Neural-network predictions (not calculations):

We ran ML-r²SCAN on the orthorhombic Ru<sub>3</sub>As<sub>2</sub>P(100) surface [Pnma, #62] and found that its surface energy is 1.28 J m⁻². When the (113) surface of Ga2SnTe [P-4m2] is calculated with ML-r²SCAN, the surface energy is 0.57 J m⁻².